ML-r2SCAN+rVV10 with HSE06 band edges gives the Ag(001)/Al-ended LiAlO2(101) interface a barrier height ΦBn of 3.25 eV.
ML-r2SCAN+rVV10 with HSE06 band edges gives the Ir(111)/KTaO3(110) interface a barrier height ΦBn of 0.14 eV.